Values estimated by a neural network for real and hypothetical materials:

amorphous Mo73Nb27 was studied in ML-r2SCAN (remark: a learned potential made the glass), where its energy of formation from the elements equals 0.26 eV/atom.

amorphous ZrLaHfOxNy (Zr:La:Hf = 38:34:28, O:N = 83:17) was studied in ML-r²SCAN+rVV10 (remark: a learned potential made the glass), where its energy of formation from the elements equals -3.35 eV/atom.

Within ML-r²SCAN+rVV10, amorphous Zn0.5Sn0.4Ge0.1O1.5 (remark: a learned potential made the glass) is found to have an energy of formation from the elements of -1.68 eV/atom.

Within ML-r2SCAN, amorphous Ta33Mo35La26P6 (remark: a learned potential made the glass) is found to have an energy of formation from the elements of 0.11 eV/atom.

Within ML-r²SCAN+rVV10, amorphous Ge9Se73Te18 (remark: a learned potential made the glass) is found to have an energy of formation from the elements of 0.02 eV/atom.

Within ML-r²SCAN+rVV10, amorphous Sn0.7In0.18Si0.12O1.91 (remark: a learned potential made the glass) is found to have an energy of formation from the elements of -1.88 eV/atom.

amorphous Co0.71Hf0.04B0.25 was studied in ML-r2SCAN (remark: a learned potential made the glass), where its energy of formation from the elements equals -0.04 eV/atom.

amorphous Zn0.49In0.32Ga0.19O1.25 was studied in ML-r²SCAN+rVV10 (remark: a learned potential made the glass), where its energy of formation from the elements equals -1.71 eV/atom.

Within ML-r²SCAN+rVV10, amorphous Y0.48B0.52 (3.021 g/cm3) (remark: a learned potential made the glass) is found to have an energy of formation from the elements of -0.02 eV/atom.

amorphous B54Sr46 oxynitride with 32% N was studied in ML-r²SCAN+rVV10 (remark: a learned potential made the glass), where its energy of formation from the elements equals -2.36 eV/atom.

Within ML-r²SCAN+rVV10, amorphous As54Sb17Ag4Sn25 (remark: a learned potential made the glass) is found to have an energy of formation from the elements of 0.05 eV/atom.

Within ML-r²SCAN+rVV10, amorphous SiSrOxNy (Si:Sr = 79:21, O:N = 17:83) (remark: a learned potential made the glass) is found to have an energy of formation from the elements of -1.49 eV/atom.

amorphous Sb42Ge36Se22 was studied in ML-r²SCAN+rVV10 (remark: a learned potential made the glass), where its energy of formation from the elements equals 0.05 eV/atom.

amorphous Zr55La45 oxide was studied in ML-r²SCAN+rVV10 (remark: a learned potential made the glass), where its energy of formation from the elements equals -3.73 eV/atom.

Within ML-r²SCAN+rVV10, amorphous Al0.52W0.26Ga0.22O1.89 (remark: a learned potential made the glass) is found to have an energy of formation from the elements of -2.60 eV/atom.

amorphous Se35S65 was studied in ML-r²SCAN+rVV10 (remark: a learned potential made the glass), where its energy of formation from the elements equals 0.08 eV/atom.

amorphous Ge28Si7S65 was studied in ML-r²SCAN+rVV10 (remark: a learned potential made the glass), where its energy of formation from the elements equals -0.35 eV/atom.

Within ML-r²SCAN+rVV10, amorphous As42Y44Se14 (remark: a learned potential made the glass) is found to have an energy of formation from the elements of -1.43 eV/atom.

Within ML-r2SCAN, amorphous Fe0.72Zr0.13B0.15 (remark: a learned potential made the glass) is found to have an energy of formation from the elements of 0.01 eV/atom.

amorphous Fe0.78Bi0.11B0.11 was studied in ML-r2SCAN (remark: a learned potential made the glass), where its energy of formation from the elements equals 0.17 eV/atom.

amorphous Ba52C48 at 1.972 g/cm³ was studied in ML-r²SCAN+rVV10 (remark: a learned potential made the glass), where its energy of formation from the elements equals -0.22 eV/atom.

Within ML-r²SCAN+rVV10, amorphous In0.47Zn0.32Nb0.14Ga0.07O1.48 (remark: a learned potential made the glass) is found to have an energy of formation from the elements of -1.95 eV/atom.

amorphous Bi64Ta25Co11 oxide was studied in ML-r²SCAN+rVV10 (remark: a learned potential made the glass), where its energy of formation from the elements equals -1.94 eV/atom.

a-Al₃₀.₂Ti₇.₄Sr₁.₂O₆₁.₂ was studied in ML-r²SCAN+rVV10 (remark: a learned potential made the glass), where its energy of formation from the elements equals -3.26 eV/atom.